We used a machine-learned model to estimate what the named method would give for every value below; these are not calculations or measurements. Some random noise has been added.

As for the Pd_i defect as a nearest neighbour of one Mg atom in place of a host Si atom in Si (Fd-3m) (remark: all defects neutral), the binding energy with ML-predicted HSE06 comes out at 1.8 eV.
For the nearest-neighbour configuration of a single Cr atom replacing Si and an interstitial Zn atom in silicon, ML-predicted HSE06 gives the neutral complex binding energy as 3.7 eV.
Turning to Ca substituting for Ge as a nearest neighbour of O substituting for Si in SiGe, ordered as zinc blende (the real alloy is random), the ML-predicted HSE06 binding energy (cost of moving the two defects far apart, all species neutral) amounts to 3.7 eV.
ML-predicted HSE06 predicts the neutral-pair binding energy (positive when the pair is more stable than its separate neutral parts) for the nearest-neighbour pair of a single Pd atom replacing Ge and Be at a site normally held by Ge in SiGe, ordered as zinc blende (the real alloy is random) to be 0.15 eV.
In ML-predicted HSE06, the interstitial trapping energy (energy before capture minus energy after, neutral charge states throughout) associated with an interstitial Pd atom attached to the dopant-decorated vacancy Te4V in Si (Fd-3m) is 1.00 eV.
For one Ta atom in place of a host Si atom and Re substituting for Ge on neighbouring sites in SiGe, ordered as zinc blende (the real alloy is random), the ML-predicted HSE06 pair stabilization energy (energy saved by combining two neutral defects into a neutral complex) is 2.3 eV.
